These calculated values have been blurred a little, so none is exact

wurtzite AlN (P63mc), Zr substituting for Al paired with a vacancy on the N site | approximate HSE06 | E_C − ε(+3/+2): 4.33 eV
HfO2 (Pca21), interstitial S diffusion, polar orthorhombic, charge -2 | approximate HSE06 | migration barrier (along [0 0 1]): 1.33 eV
θ-Al2O3, Al vacancy | approximate HSE06 (remark: the host may rearrange around v_Al(+1)) | thermodynamic charge transition level (+1/0) from the valence band: 0.91 eV
bixbyite In2O3, Au interstitial [+3] | approximate HSE06 | diffusion barrier (in all three dimensions): 1.73 eV
cubic Sc2O3, N on O's site next to Si on Sc's site | approximate HSE06 | association energy for N_O(-1) + Si_Sc(+1) → N_O–Si_Sc(0): 0.9 eV
3C-SiC, B_Si-C_Si pair | approximate HSE06 | location of ε(+1/0) above the valence band edge: 0.38 eV
diamond cubic Si (Fd-3m), interstitial Co atom adjacent to Sn occupying one Si site | approximate HSE06 (remark: at or just beyond a band edge in HSE06) | transition level for +1/0 relative to the VBM: 0.85 eV
cubic BN, first-neighbour pair formed by one O atom in place of a host N atom and the C_B substitutional defect | approximate HSE06 | binding energy of the pair in charge state 0: 2.57 eV
alpha-quartz SiO2 (P3221), O vacancy beside Al in place of one Si atom | approximate HSE06 | Fermi-level-dependent binding energy at the conduction band's bottom: -0.11 eV
β-Ga2O3, missing Ga atom beside substitutional Zn on the Ga sublattice | approximate HSE06 (remark: Zn_Ga–v_Ga(-3) may not be converged; Zn_Ga–v_Ga can rearrange into a lower defect; the host may rearrange around v_Ga(-2); v_Ga can rearrange into a lower defect) | binding energy of the -3 complex: 0.04 eV
HfZrO4 (Pc), Al_Hf-Y_Zr pair, an ordered alloy | approximate HSE06 | equilibrium binding energy at the conduction band's bottom: 0.16 eV
monoclinic ZrO2 (P21/c), Al on Zr's site next to Cl on O's site | approximate HSE06 (remark: the host may rearrange around Al_Zr–Cl_O(+4)) | position of the +4/0 level above the VBM: 0.94 eV
diamond, single Si atom replacing C adjacent to Be occupying one C site | approximate HSE06 | transition level for -1/-2 relative to the VBM: 4.32 eV
InGaZnO4 (P2/m), single Zn atom replacing Ga adjacent to a single Si atom replacing Ga, an ordered alloy | approximate HSE06 | binding energy (positive if they attract) (Fermi level at the conduction band's bottom): 0.43 eV